Estimates, from a fitted model

Columns: ML-estimated fundamental gap [electronvolts]; ML-estimated bulk modulus B [GPa]; ML-estimated elastic modulus [GPa]; ML-estimated shear modulus [gigapascals]; ML-estimated dielectric constant ε_∞
CrRbSe2 1.4 50 70 28.3 7.0
Mo0.78W0.22S2 2.0 55 99 40.9 12
Na0.25Ag0.75I 2.7 18 15.0 5.5 4.3
NdIO 4.5 39 56 23.1 4.6
Pb0.98Au0.02I2 (P-3m1) 2.4 15 18.3 7.1 7.1
Ba0.8Ge0.2S 2.9 44 60 23.5 5.2
CsEuCl2.76F0.24 2.9 23 27.9 10.9 2.6
ZrNaCsSe3 (Cmcm) 1.7 24 35.4 13.8 5.6
CuBaAsSe3 1.6 32 44.8 17.8 7.4
Ag3Ta2Rb3Se8 2.1 16 21.1 8.2 4.9
La3TeBr3O6 3.7 75 83 32.4 3.9
Ca3AsO4Cl 4.7 59 76 30.5 3.2
BCoO3 2.3 200 312 123 5.1
Tl2EuGeS4 (Ama2) 2.0 30 35.3 14.0 6.4
La4BaSc2S10 2.1 71 88 35.3 6.7
CsBiC4O4N4 3.7 24 34.6 14.1 3.4
CuAl3In2Se6 1.8 36 48.8 19.3 6.8
Al0.82Ga0.18P 2.5 90 124 48.9 7.6
NaSrAs0.95Ir0.05 1.1 38 56 23.5 7.8
AgScOS 2.5 90 97 37.1 6.6
Cd3Rb4BaAs4 0.58 27 40.5 16.7 8
Cs2Cu1.7Ag0.3Sb2Se5 1.3 21 28.9 11.3 7.5
ScHfV3O11 2.9 73 89 34.3 4.0
Ca4Te0.6P2S0.4 1.9 51 78 32.7 7.1
O0.15Cs0.85Sn2Br5 3.1 14 19.7 7.8 4.5
Mn0.0179Zn0.2811Fe2.666O4 1.9 180 172 62 5.6
Rb1.84N0.16H0.48TeCl6 (Fm-3m) 2.6 14 17.7 6.9 3.5
Nb2Tl3CuS0.5Se11.5 (P21/c) 0.9 27 33.5 13.0 9
BeLiSr3Na3Sb4 1.1 33 54 23.2 9
Ag2HgSiTe4 0.9 39 35.9 13.2 10
ScBa2PO6 5.1 150 240 95 3.9
Rb2Al2In2O7 (P21/c) 3.8 90 100 37.3 3.0